Surrogate-model predictions

Ti3Al(20-21)/Na(110) junction / ML-estimated r²SCAN+rVV10 / work of separation W_sep 1.19 J/m2
LaH2(111)/SrTl(110) junction / ML-estimated r²SCAN+rVV10 / work of separation W_sep 1.05 J/m2